Crystal; Functional; Remark; Static dielectric constant
amorphous germanium-tellurium-selenium-sulfur (24 at.% Ge, 26 at.% Te, 40 at.% Se and 10 at.% S); ML-r2SCAN; a learned potential made the glass; 11.4
amorphous In51W49 oxide; ML-r2SCAN; a learned potential made the glass; 12.7
amorphous Zn-Si-B-O (cation ratio Zn:Si:B = 41:36:23); ML-r2SCAN; a learned potential made the glass; 6.74
amorphous gallium-carbon-nitrogen-hydrogen (35 at.% Ga, 25 at.% C, 23 at.% N and 17 at.% H, 2.240 g/cc); ML-r2SCAN; a learned potential made the glass; 9.7
amorphous indium-germanium-arsenic-antimony (9 at.% In, 18 at.% Ge, 39 at.% As and 34 at.% Sb); ML-r2SCAN; a learned potential made the glass; 29.4
amorphous In-Zn-Sn-Ga-O (cation ratio In:Zn:Sn:Ga = 30:30:29:11); ML-r2SCAN; a learned potential made the glass; 14.8
amorphous In/Zn-doped Al2O3 (9 cation % In and 9 cation % Zn); ML-r2SCAN; a learned potential made the glass; 9.5
amorphous Al67Y29Si4 oxide; ML-r2SCAN; a learned potential made the glass; 11.2
amorphous Hf25.6Si12O36.8N25.6; ML-r2SCAN; a learned potential made the glass; 17.2
amorphous Zr27.2Y9.1O54.8N8.9; ML-r2SCAN; a learned potential made the glass; 24.0
amorphous Mg-doped GeO2 (23 cation % Mg); ML-r2SCAN; a learned potential made the glass; 7.8
amorphous Ti-Ta-Ca-O (cation ratio Ti:Ta:Ca = 71:26:3); ML-r2SCAN; a learned potential made the glass; 26.8
amorphous Ti-Ta-Y-Sr-O (cation ratio Ti:Ta:Y:Sr = 70:20:7:3); ML-r2SCAN; a learned potential made the glass; 27.0
amorphous Al-Hf-Si-Ti-O (cation ratio Al:Hf:Si:Ti = 45:31:19:5); ML-r2SCAN; a learned potential made the glass; 10.8
amorphous Al25.9Ga19.5O27.3N27.3; ML-r2SCAN; a learned potential made the glass; 10.8
amorphous calcium-hydrogen (65 at.% Ca and 35 at.% H, 2.066 g/cc); ML-r2SCAN; a learned potential made the glass; 12.5
amorphous Al26Si11.3Sc6.1O28.3N28.3; ML-r2SCAN; a learned potential made the glass; 10.6
amorphous (Hf0.7Sn0.26Zr0.04)O2; ML-r2SCAN; a learned potential made the glass; 17.8
amorphous Zr20.5Si13.8Hf3O38.9N23.8; ML-r2SCAN; a learned potential made the glass; 18.5
amorphous In/Al-doped GeO2 (12 cation % In and 6 cation % Al); ML-r2SCAN; a learned potential made the glass; 7.16
amorphous Si55La21B16Zn8 oxide; ML-r2SCAN; a learned potential made the glass; 8.2
amorphous silicon-selenium-sulfur (35 at.% Si, 24 at.% Se and 41 at.% S); ML-r2SCAN; a learned potential made the glass; 5.10
amorphous (Si0.77Hf0.23)O2; ML-r2SCAN; a learned potential made the glass; 5.61
amorphous Si32.3La10.8O9.7N47.3; ML-r2SCAN; a learned potential made the glass; 13.6